Surrogate-model predictions

## zinc fluoride (100) (rutile type)–silver(001) interface
ML-estimated r²SCAN+rVV10 results
remark: this method has passed no lab check, and failed one on pairs that react
work of separation: 0.5 J m⁻²

## Ce(111) on Zr-ended ZrB2(0001) (aluminium diboride structure)
ML-estimated r²SCAN+rVV10 results
remark: this method has passed no lab check, and failed one on pairs that react
work of separation: 3 J m⁻²

## Ta(110) on TaC(110) (rock salt structure)
ML-estimated r²SCAN+rVV10 results
remark: this method has passed no lab check, and failed one on pairs that react
work of separation: 5.3 J m⁻²

## aluminum arsenide (110)/lanthanum fluorosulfide (001)
ML-estimated r²SCAN+rVV10 results
work of separation: 0.5 J m⁻²